Surrogate-model predictions for real and hypothetical materials (not calculations):

[ML-DFT-r2SCAN] CaMg2Zn2Ga7Fe6 [#74]: hyperbolic window width = 0.000 eV
[ML-DFT-r2SCAN] Sc3RhIn2 [#65]: hyperbolic window width = 0.000 eV
[ML-DFT-r2SCAN] YSc2Ni4In [#6]: hyperbolic window width = 0.000 eV
[ML-DFT-r2SCAN] LaY2Rh3 [P4/mmm]: hyperbolic window width = 0.000 eV
[ML-DFT-r2SCAN] La4Sn3 [#139]: hyperbolic window width = 0.000 eV
[ML-r2SCAN+rVV10] Sr2IrSnN [P4/mmm]: hyperbolic window width = 0.001 eV
[ML-DFT-r2SCAN] Ca5InAg2 [Pbam]: hyperbolic window width = 0.000 eV
[ML-DFT-r2SCAN] Mg6Zn6CuAgSb4 [#99]: hyperbolic window width = 0.003 eV
[ML-r2SCAN+rVV10] Y6As2Bi3Se [C2/m]: hyperbolic window width = 0.000 eV
[ML-DFT-r2SCAN] Rh5AlB2 [#71]: hyperbolic window width = 0.000 eV
[ML-DFT-r2SCAN] AlCo4Cu3 [#139]: hyperbolic window width = 0.000 eV
[ML-DFT-r2SCAN] Fe4Mo3O14 [#121]: hyperbolic window width = 0.135 eV
[ML-DFT-r2SCAN] Mn5C4O [#12]: hyperbolic window width = 0.000 eV
[ML-DFT-r2SCAN] Y5TeP6 [#12]: hyperbolic window width = 0.000 eV
[ML-r2SCAN+rVV10] Rb3Rh2Sb4 [#12]: hyperbolic window width = 0.085 eV
[ML-DFT-r2SCAN] HfMoNb4 [Imma]: hyperbolic window width = 0.000 eV
[ML-DFT-r2SCAN] PrSi3As [#129]: hyperbolic window width = 0.003 eV
[ML-DFT-r2SCAN] AlSi5Zn2 [Amm2]: hyperbolic window width = 0.405 eV
[ML-DFT-r2SCAN] HfSc2Ga10 [#69]: hyperbolic window width = 0.000 eV
[ML-DFT-r2SCAN] Mo5Se6 [#163]: hyperbolic window width = 0.000 eV
[ML-DFT-r2SCAN] Sc2PdGa [Pmma]: hyperbolic window width = 0.000 eV
[ML-r2SCAN+rVV10] Ba2InZn2 [#36]: hyperbolic window width = 0.000 eV
[ML-DFT-r2SCAN] La2Ga6Pt [#164]: hyperbolic window width = 0.000 eV
[ML-DFT-r2SCAN] Hf6PdCu [#139]: hyperbolic window width = 0.000 eV